## Y3FeGe2 (Pnma)
ML-PBEsol results
modulus of elasticity: 116 GPa

## Fe2IrY (P4/mmm, tetragonal)
ML-r2SCAN results
modulus of elasticity: 124 GPa

## AuAg4In8 (I4/mmm, tetragonal)
ML-r2SCAN results
modulus of elasticity: 40.6 GPa

## Ti3VAl (R3m)
ML-r2SCAN results
modulus of elasticity: 141 GPa

## CsAc4La4InS10 (Pmmn, orthorhombic)
ML-r2SCAN+U results
modulus of elasticity: 69 GPa

## Ra8BiRh7F40 (P-1, triclinic)
ML-r2SCAN results
modulus of elasticity: 62 GPa

## Hf3Ti6VRh7Au3 (P4/nmm, tetragonal)
ML-r2SCAN results
modulus of elasticity: 173 GPa

## Rh2NbHg (I4/mmm, tetragonal)
ML-r2SCAN results
modulus of elasticity: 187 GPa